Estimates from a network trained on simulations for known or invented materials:

We ran ML-r2SCAN on a neutral vacancy on the Si sublattice ($\mathrm{V_{Si}}$) in TiSi$_{3}$C$_{4}$ (#160) (under silicon-rich conditions) and found that its formation enthalpy is 5.62 eV.
When a (3 3 1)-oriented surface of dinickel phosphide (#225) is calculated with ML-r2SCAN, the WF is 4.86 eV.
We ran ML-r2SCAN+U on GaYCr2O6 (Cmc21) and found that its ΔE$_{f}$ is -2.73 eV atom⁻¹.
When UTi7N8 (Fm-3m) is calculated with ML-r2SCAN, the estimated E$_{gap}$ is 0.00 eV.